Learned estimates of DFT results (not calculations)

ML-r²SCAN+D3 run on a-Ge30Si10Te60 (remark: a learned potential made the glass) finished: formation energy E_f = 0.06 eV per atom
ML-r2SCAN meta-GGA run on amorphous 72.6SiO2–22.9Al2O3–4.5Y2O3 (mol%) (remark: a learned potential made the glass) finished: formation energy E_f = -3.03 eV per atom
ML-r2SCAN meta-GGA run on amorphous 75.9MgO–21.5SiO2–2.6Y2O3 (mol%) (remark: a learned potential made the glass) finished: formation energy E_f = -2.94 eV per atom
ML-r²SCAN+D3 run on a-Ge34Si10Te49Se7 (remark: a learned potential made the glass) finished: formation energy E_f = 0.02 eV per atom
ML-r2SCAN meta-GGA run on amorphous 64.8SiO2–25.3MgO–9.9Ta2O5 (mol%) (remark: a learned potential made the glass) finished: formation energy E_f = -2.92 eV per atom
ML-r2SCAN meta-GGA run on a-Ga0.53La0.24Ti0.23O1.235N0.253 (remark: a learned potential made the glass) finished: formation energy E_f = -2.51 eV per atom
ML-r2SCAN meta-GGA run on a-Si0.98Mg0.02O1.566N0.276 (remark: a learned potential made the glass) finished: formation energy E_f = -2.57 eV per atom
ML-r2SCAN meta-GGA run on amorphous Al59As41 oxynitride with 6% N (remark: a learned potential made the glass) finished: formation energy E_f = -2.55 eV per atom
ML-r²SCAN+D3 run on a-Si22S50Se28 (remark: a learned potential made the glass) finished: formation energy E_f = -0.35 eV per atom
ML-r²SCAN+D3 run on a-Sb35Se41Te24 (remark: a learned potential made the glass) finished: formation energy E_f = -0.11 eV per atom
ML-r2SCAN meta-GGA run on amorphous Al64As28Sc8 oxide (remark: a learned potential made the glass) finished: formation energy E_f = -2.84 eV per atom
ML-r²SCAN+D3 run on amorphous Te49S51 (remark: a learned potential made the glass) finished: formation energy E_f = 0.06 eV per atom